To the reader: each result here is what a machine-learned model estimates the named functional would give, not a calculation or measurement. Some random noise has been added.

In the ML-HSE description of the Cl interstitial adjacent to the Fe interstitial (Cl_i–Fe_i) in α-Ge, the E_bind (neutral pair from neutral constituents, positive if bound) is 0.31 eV.
The ML-HSE functional places the trapping energy (energy released when the neutral cluster binds one more neutral interstitial) for one molybdenum atom in an interstitial position bound to a dopant-vacancy complex of composition Si4V in diamond-cubic germanium at about 3.5 eV.
ML-r2SCAN+rVV10 | Au(111) on B-ended TiB2(0001) with 14.4 oxygen atoms per square nanometre between them (remark: this method has passed no lab check, and failed one on pairs that react) | interfacial work of separation | 0.2 J m-2
The relaxed adhesion energy (work per area to split the interface, minimized over which surface keeps the impurity) that ML-r²SCAN assigns to the Fe(110)/Pt-ended PtCoO2(0001) stack with sulfur at a coverage of 1/2 ML between the layers (remark: not checked against measurements) is 2.5 J m-2.
Q: What is the ML-r2SCAN+rVV10 relaxed film-substrate work of separation for the CuAu(101)-on-TaSi2(11-21) interface carrying 9.6e14 phosphorus atoms per square centimetre (remark: this method has passed no lab check, and failed one on pairs that react)? A: 1.23 J m-2.
ML-r²SCAN predicts the segregation energy (negative when the best interface site is more stable than a site inside the semiconductor) for one nitrogen atom in place of a host Si atom where HfN meets Si(111) (remark: an idealized interface) to be -1.41 eV.
Modelling the Sn(100)/β-gallia-structured Ga2O3(100) stack with chlorine at a dose of 7.3e14 cm^-2 between the layers (remark: not checked against measurements) with ML-r²SCAN, one finds that the impurity-modified work of separation is 0.1 J m-2.
